Machine-learning estimates, not calculations

compound  method  remark  work of separation W_sep [J/m^2]
Fm-3m PbSe(100)/Fm-3m NiO(100) stack  ML-r²SCAN+rVV10  -  0.77
Fm-3m ScS(100) on Fddd TiGe2(010)  ML-r²SCAN+rVV10  -  1.13
R-3m Ca2Pt3O8(0001)/P4_2/nmc ZrO2(101) stack  ML-r²SCAN+rVV10  -  0.6
I4/mmm Pt2Si(100) on P6/mmm BaAg5(0001)  ML-r²SCAN+rVV10  -  2.37
I4/mcm Ta2B(001)/P4/nmm NdOBr(001) stack  ML-r²SCAN+rVV10  this method failed a lab check: work of separation  0.71
interface between La(001) and LiF(001)  ML-r²SCAN+rVV10  this method failed a lab check: a work of adhesion's change between two substrates  0.28
I4_1/amd YSi2(001)/Fdd2 Ba3P4(110) stack  ML-r²SCAN+rVV10  this method failed a lab check: work of separation  1.14
R-3m RbDyO2(10-14)/R-3m RbTmO2(10-14) stack  ML-r²SCAN+rVV10  -  1.5
interface between Nb(110) and α-cristobalite-type SiO2(111)  ML-r²SCAN+rVV10  this method failed a lab check: a work of adhesion's change between two substrates  1.53
P2_13 PtAl(111)/Pm-3m NdB6(111) stack  ML-r²SCAN+rVV10  -  2.42
Pnma PdGe(011) on Pnma Co2Si(100)  ML-r²SCAN+rVV10  -  3.34
P6/mmm YSi2(10-10) on I-42m V3S(100)  ML-r²SCAN+rVV10  -  3.03
P2_13 RhSi(111)/Fm-3m Pt(111) stack  ML-r²SCAN+rVV10  -  3.85
Pm-3n Nb3Au(100)/I-42m Cu2CdGeSe4(001) stack  ML-r²SCAN+rVV10  this method failed a lab check: work of separation  2.42
Fm-3m Ag(111) on Fm-3m K2PdCl6(111)  ML-r²SCAN+rVV10  this method failed a lab check: work of separation  0.99
Fd-3m YPt2(100)/I4_1/a CaZnF4(001) stack  ML-r²SCAN+rVV10  this method failed a lab check: work of separation  1.73
Pbcn W2C(010)/Pm-3m ZrRu(111) stack  ML-r²SCAN+rVV10  -  4.95
P6_3/mmc Sr(0001)/Pm-3n Nb3Au(100) stack  ML-r²SCAN+rVV10  -  2.17
Pm-3n V3Si(111)/P6_3/mmc Ho(0001) stack  ML-r²SCAN+rVV10  -  3.38
P-3m1 SiTe2(0001) on Pm-3m Ni3Si(111)  ML-r²SCAN+rVV10  -  1.53
F-43m CdSe(110)/Pnma LaGaO3(001) stack  ML-r²SCAN+rVV10  -  0.74
P6_3/mmc La(0001)/I4/mmm NbPd3(001) stack  ML-r²SCAN+rVV10  -  3.04
Fd-3m ScNi2(110)/Pm-3m Pd3Sn(111) stack  ML-r²SCAN+rVV10  -  3.45
P6_3/mmc Cd(10-10)/P6_3mc CdS(10-10) stack  ML-r²SCAN+rVV10  this method failed a lab check: work of separation  0.63
Pm-3m NbRh3(110)/Fd-3m LaRu2(110) stack  ML-r²SCAN+rVV10  -  4.72
P6_3/mmc PtSb(10-10)/R-3m GaGeTe(0001) stack  ML-r²SCAN+rVV10  this method failed a lab check: work of separation  0.25
Fm-3m Pd(111)/Fd-3m Si(100) stack  ML-r²SCAN+rVV10  this method failed a lab check: work of separation  3.84
interface between Rh(111) and TiC(110)  ML-r²SCAN+rVV10  this method has passed no lab check, and failed one on pairs that react  5.11
R-3m Bi(01-15)/C2/c YNbO4(010) stack  ML-r²SCAN+rVV10  this method failed a lab check: work of separation  0.27
R-3c Ni3C(11-23) on P42/nmc ZrO2(001)  ML-r²SCAN+rVV10  this method failed a lab check: work of separation  1.61
interface between Pt(001) and Na2O(111)  ML-r²SCAN+rVV10  this method failed a lab check: a work of adhesion's change between two substrates  0.84
Pm-3m TmAu(100)/P4_2/n Nb3Si(110) stack  ML-r²SCAN+rVV10  -  3.58